Q: What does ML-r²SCAN+rVV10 give for amorphous Ta61Sc23Zr16 oxide (remark: a learned potential made the glass)?
A: The mass density (ρ) is 6.84 g/cc.